Surrogate-model predictions

When P-6m2 MoP(0001) on a Pm-3m YZn(111) substrate is calculated with ML-estimated r2SCAN+rVV10, the W_sep is 3.61 J m-2.
We ran ML-estimated r2SCAN+rVV10 on P63/mmc Mg(10-11) on Pnma CaSnO3(001) (remark: this method failed a lab check: work of separation) and found that its W_sep is 3.06 J m-2.
We ran ML-estimated r2SCAN+rVV10 on Mg(0001) on ZnO(10−10) (wurtzite structure) (remark: this method failed a lab check: a work of adhesion's change between two substrates) and found that its W_sep is 1.35 J m-2.
We ran ML-estimated r2SCAN+rVV10 on Fm-3m ScSe(100) on P4/mmm FePt(100) and found that its W_sep is 2.35 J m-2.
When F-43m ZnTe(100) on Fm-3m CaSe(100) is calculated with ML-estimated r2SCAN+rVV10, the W_sep is 0.67 J m-2.
We ran ML-estimated r2SCAN+rVV10 on Fd-3m HfW2(100) on a Fm-3m SrTe(100) substrate (remark: this method failed a lab check: work of separation) and found that its W_sep is 1.37 J m-2.
We ran ML-estimated r2SCAN+rVV10 on P6/mmm MgB2(10-11) on a F-43m ZnTe(111)B substrate (remark: this method failed a lab check: work of separation) and found that its W_sep is 0.81 J m-2.
We ran ML-estimated r2SCAN+rVV10 on Fm-3m GeTe(111) on a R-3m KLaS2(0001) substrate and found that its W_sep is 0.65 J m-2.
We ran ML-estimated r2SCAN+rVV10 on I4/mmm Y2BiO2(001) on a P21/c Co2Al9(001) substrate and found that its W_sep is 2.27 J m-2.
When Fm-3m Al(100) on an I4mm Pb2ZrTiO6(110) [perovskite (100)] substrate is calculated with ML-estimated r2SCAN+rVV10 (remark: this method failed a lab check: work of separation), the W_sep is 1.47 J m-2.
We ran ML-estimated r2SCAN+rVV10 on a Rh(111) coating on AlN(11−20) (remark: this method failed its lab check) and found that its W_sep is 2.54 J m-2.
When R-3c NaNO3(10-14) on a Cmce FeSi2(010) substrate is calculated with ML-estimated r2SCAN+rVV10, the W_sep is 0.87 J m-2.
When Pm-3m HoRh(100) on a Cmcm TiSi2(010) substrate is calculated with ML-estimated r2SCAN+rVV10, the W_sep is 4.54 J m-2.
When Fm-3m ThP(100) on a P42/mnm CoF2(101) substrate is calculated with ML-estimated r2SCAN+rVV10 (remark: this method failed a lab check: work of separation), the W_sep is 1.24 J m-2.
When Fm-3m Pb(110) on a P63/mmc NiAs(10-10) substrate is calculated with ML-estimated r2SCAN+rVV10, the W_sep is 1.57 J m-2.
When Pnma Ni2Si(001) on Cmcm FeAl6(001) is calculated with ML-estimated r2SCAN+rVV10, the W_sep is 3.63 J m-2.
When I4/mmm Y2BiO2(001) on an I-43d Y2C3(100) substrate is calculated with ML-estimated r2SCAN+rVV10, the W_sep is 1.96 J m-2.
When P42/mnm MoO2(100) on P63/mmc Ti2InN(0001) is calculated with ML-estimated r2SCAN+rVV10, the W_sep is 4.27 J m-2.
When P4/mbm Mo3B2(201) on a P63/mmc NbSe2(0001) substrate is calculated with ML-estimated r2SCAN+rVV10, the W_sep is 1.74 J m-2.
We ran ML-estimated r2SCAN+rVV10 on P42/mnm CoGa3(001) on a Fm-3m La(111) substrate and found that its W_sep is 2.87 J m-2.
When I4/mmm Pa(110) on a Fm-3m Co2FeAl(100) substrate is calculated with ML-estimated r2SCAN+rVV10, the W_sep is 5.44 J m-2.
When Pnma PtSi(011) on an I4/mmm Rb2HgO2(110) substrate is calculated with ML-estimated r2SCAN+rVV10 (remark: this method failed a lab check: work of separation), the W_sep is 1.53 J m-2.
When Imm2 Cu2SnTe3(010) on a F-43m ZnS(110) substrate is calculated with ML-estimated r2SCAN+rVV10 (remark: this method failed a lab check: work of separation), the W_sep is 0.23 J m-2.
When Fm-3m Ac(100) on P42/mnm IrO2(101) is calculated with ML-estimated r2SCAN+rVV10, the W_sep is 4.47 J m-2.
We ran ML-estimated r2SCAN+rVV10 on Fm-3m LaMg3(111) on a P6/mmm ZrB2(10-11) substrate and found that its W_sep is 2.72 J m-2.
When a TiN(001) coating on MgWO4(−111) is calculated with ML-estimated r2SCAN+rVV10 (remark: this method failed a lab check: a work of adhesion's change between two substrates), the W_sep is 1.06 J m-2.
We ran ML-estimated r2SCAN+rVV10 on P6422 TaSi2(10-10) on a Fddd Ag2SO4(011) substrate (remark: this method failed a lab check: work of separation) and found that its W_sep is 2.02 J m-2.
When C2/m CuAl(11-2) on a P6/mmm LaGa2(10-12) substrate is calculated with ML-estimated r2SCAN+rVV10, the W_sep is 2.11 J m-2.
We ran ML-estimated r2SCAN+rVV10 on I4/mcm Co2B(110) on a Fd-3m Bi2Ir2O7(111) substrate and found that its W_sep is 3.12 J m-2.
When P6/mmm TaB2(0001) on P42/mnm RuO2(101) is calculated with ML-estimated r2SCAN+rVV10, the W_sep is 5.12 J m-2.
When P213 RhSi(111) on a F-43m BAs(111)B substrate is calculated with ML-estimated r2SCAN+rVV10 (remark: this method failed a lab check: work of separation), the W_sep is 3.19 J m-2.
We ran ML-estimated r2SCAN+rVV10 on I4/mcm Pt3Ge(211) on a Fm-3m Pd(100) substrate and found that its W_sep is 3.57 J m-2.